Ge32As12Se56 glass; ML-HSE06 (remark: a learned potential made the glass); predicted Eg excluding tail states: 2.03 eV
Ge39Sb9Te38Se14 glass; ML-HSE06 (remark: a learned potential made the glass); predicted Eg excluding tail states: 1.32 eV
Al0.52Sc0.31Si0.17O1.133N0.301 glass; ML-HSE06 (remark: a learned potential made the glass); predicted E_gap (incl. tail states): 4.30 eV
56Ta2O5-27La2O3-17Al2O3 glass (mol%); ML-HSE06 (remark: a learned potential made the glass); predicted E_gap (incl. tail states): 4.98 eV
46.5Al2O3-42.5SiO2-11La2O3 glass (mol%); ML-r2SCAN (remark: a learned potential made the glass); predicted E_gap (incl. tail states): 4.26 eV
Si14Sb18Te41Se27 glass; ML-r2SCAN+D3 (remark: a learned potential made the glass); predicted Eg excluding tail states: 1.36 eV
P0.9Y0.1O1.572N0.552 glass; ML-r2SCAN (remark: a learned potential made the glass); predicted E_gap (incl. tail states): 3.79 eV
amorphous Si54Sc46 oxynitride with 12% N; ML-HSE06 (remark: a learned potential made the glass); predicted E_gap (incl. tail states): 4.68 eV
65SiO2-33MgO-2TiO2 glass (mol%); ML-r2SCAN (remark: a learned potential made the glass); predicted E_gap (incl. tail states): 3.65 eV
As35Si11Te32Se22 glass; ML-HSE06 (remark: a learned potential made the glass); predicted Eg excluding tail states: 1.77 eV
amorphous Si71Mg29 oxynitride with 8% N; ML-r2SCAN (remark: a learned potential made the glass); predicted E_gap (incl. tail states): 3.85 eV
amorphous Sb37Se45S18; ML-r2SCAN+D3 (remark: a learned potential made the glass); predicted Eg excluding tail states: 1.34 eV